Estimates, from a fitted model

For each compound: ML-estimated coefficient of thermal conductivity [W/(m K)]; ML-estimated formation enthalpy [eV/atom]
Ca1.004Mg0.982Mn0.003Fe0.0104Ru0.0006C2O6, 5.7 -2.38
EuNb0.06Ti0.94O3, 3.56 -3.45
Tl2.1Rb0.9AsSe3 (R3m), 0.306 -0.52
Cs3Mg2Br6Cl, 0.51 -2.07
IrPtSe2S2, 10.5 -0.43
Ca0.67Sr0.33F2, 4.00 -4.23
Sc0.2Yb1.8Si2O7, 4.19 -3.49
BaZnGaH7, 1.89 -0.23
Ca4GdHo3O10, 1.59 -3.63
BeCr0.018N1.982O4, 2.99 -0.91
Hf2Nb (Fddd), 14.4 -0.07
As3Pt4, 12.3 -0.36
Sc2Ge2O7, 7.2 -2.87
Yb2BSb3, 3.65 -0.62
CrFeN2 (P-3m1), 30.8 -0.43
Pt3N4, 38.2 0.37
K5TlO4, 1.80 -1.33
BeHg4Se5, 0.79 -0.34
InH4NF4, 1.94 -1.64
K2W3Te3S16, 1.15 -0.50
Re3As4, 9.9 -0.15
PbAlTe2, 1.01 -0.48
Sm0.01Yb0.99VO4, 4.26 -3.14
Ba2.46La0.001F0.54, 4.59 -1.06
Cu12Bi4S13 (I-43m), 0.50 -0.31
SnTe4Nb4 (Pbam), 1.24 -0.48
CeAs2Cu (P4/nmm), 7.3 -0.93
LaPS3, 1.32 -1.46
Y2Te3 (yttrium(III) telluride), 1.69 -1.61
Sr2.4Eu0.6GaSb3, 0.86 -0.99
CrGeO3, 8.3 -2.08
PPbSe2, 0.89 -0.30